Surrogate-model predictions

film of orthorhombic P2O5(100) on rhombohedral KYS2(10-14) | surrogate r2SCAN+rVV10 | work of separation: 0.3 J/m²
I41md NbP(001) on R-3m Th3N4(0001) | surrogate r2SCAN+rVV10 (remark: this method failed a lab check: work of separation) | work of separation: 3.1 J/m²
film of cubic Mo3Ga(100) on trigonal CdAs2O6(10-10) | surrogate r2SCAN+rVV10 (remark: this method failed a lab check: work of separation) | work of separation: 3.6 J/m²
film of cubic ZrIr3(100) on monoclinic Ag2ZnSiO4(010) | surrogate r2SCAN+rVV10 (remark: this method failed a lab check: work of separation) | work of separation: 2.8 J/m²
I4/mmm TaNi2(112) on I-42m Cu2CdSnTe4(001) | surrogate r2SCAN+rVV10 (remark: this method failed a lab check: work of separation) | work of separation: 2.5 J/m²
film of orthorhombic Cu3Ge(001) on tetragonal NbP(001) | surrogate r2SCAN+rVV10 | work of separation: 3.5 J/m²
film of tetragonal Zr2Ni(101) on tetragonal Hf3Te2(001) | surrogate r2SCAN+rVV10 | work of separation: 1.4 J/m²
film of rhombohedral IrF3(0001) on α-GaF3(0001) | surrogate r2SCAN+rVV10 | work of separation: 2.9 J/m²